According to ML-DFT (r2SCAN), RhNaGeO4 (space group P2_1/m) (remark: without LO-TO splitting) has a highest-frequency Γ mode without LO–TO splitting of 729 1/cm. According to ML-DFT (r2SCAN), the (311) spinel Al2HgS4 surface has a surface formation energy of 0.52 J/m2. At the ML-r2SCAN+D3 level, amorphous As18Ge21Si13Te42S6 (remark: a learned potential made the glass) shows a form. energy of 0.03 eV/atom. According to ML-hybrid DFT (HSE06), Mn8RuMo7O32 (space group C2/m) has a predicted band gap of 1.59 eV. According to ML-DFT (r2SCAN), a-Al0.59Y0.2Si0.21O1.605 (remark: a learned potential made the glass) has a DC dielectric constant of 9.2. According to ML-r2SCAN+rVV10 with HSE06 band edges, Al(111) on GeO2(100) (rutile type) has a φBn of -0.09 eV. According to ML-DFT (r2SCAN), the neutral Bi vacancy (VBi) in Bi3La3Ca3SbN4 (space group Pbcm) (under bismuth-rich conditions) has an energy of formation of 0.85 eV. According to ML-HSE06 + SOC, In0.5Al0.5As0.375P0.625/Hg0.0625Cd0.3125Mg0.625S, strained to GaAs (001) (remark: this method failed a lab check) has a conduction band lineup (Hg0.0625Cd0.3125Mg0.625S measured from In0.5Al0.5As0.375P0.625) of -0.38 eV. According to ML-r2SCAN+rVV10, Na2Al2Te3S (space group P1) has an ε(0) of 8.4. According to ML-DFT (r2SCAN), Ga2Ba3TeO9 (space group Immm) has a hole effective mass mh* of 1.91 m_0. At the ML-r2SCAN+rVV10 with HSE06 band edges level, Ru(0001) on Ca-terminated orthorhombic perovskite-structured CaSnO3(010) shows a φBn of 0.60 eV. At the ML-r2SCAN+rVV10 level, the (100) ZrNiTe2 surface (space group Cmce) shows a work function Φ of 4.76 eV. According to ML-hybrid DFT (HSE06), a-As5Ge7Si5Te83 (remark: a learned potential made the glass) has a predicted band gap Eg excluding band-tail states of 1.26 eV. According to ML-DFT (r2SCAN), FeNb on top of HfSiO4 (remark: a learned potential made the glass; this method failed a lab check) has an effective workfunction Φ_eff of 4.05 eV. At the ML-r2SCAN+rVV10 level, KRb2Sb2Cl9 (space group P-1) shows a hole effective mass mh* of 1.80 m_0. According to ML-r2SCAN+U and HSE06, BaSrCoMoO6 (space group P1) has a high-frequency relative permittivity of 4.81. According to ML-hybrid DFT (HSE06), Sr10Li8N2S17 (space group Cm) has a predicted band gap of 2.35 eV. At the ML-r2SCAN+rVV10 level, amorphous Ge39Sb21Te40 (remark: a learned potential made the glass) shows an energy of formation from the elements of 0.09 eV/atom. At the ML-DFT (r2SCAN) level, the (001) HfAg2CaO4 surface (space group C2/c) shows a surface formation energy of 0.92 J/m2. According to ML-r2SCAN+rVV10, Ti2AlC(0001)/KMgF3(100) (remark: this method failed a lab check) has a W_sep of 0.89 J/m2. At the ML-DFT (PBEsol) level, RuGe2O6 (space group C2/c) shows a modulus of rigidity of 41.6 GPa. According to ML-RPBE, the (10-1) Ti4CrN6 surface (space group C2/m) has a DFT-RPBE adsorption energy E_ads of O of 0.27 eV. According to ML-r2SCAN+rVV10, a-Ta0.38Y0.35Ti0.27O2.015 (remark: a learned potential made the glass) has a mass density (ρ) of 6.21 g/cc. According to an ML model of a learned potential, a-Si0.61La0.31Ti0.08O1.845 has a mass density (ρ) of 3.69 g/cc.